{"compound": "interface between RuAl (110) and V₂O₅ (001)", "method": "ML-r2SCAN+rVV10", "remark": "this method failed a lab check", "work of separation [J/m²]": 1.41}
{"compound": "TiAl(101) on Si3N4(10−10) (α-silicon nitride structure)", "method": "ML-r2SCAN+rVV10", "remark": "this method failed a lab check", "work of separation [J/m²]": 3.02}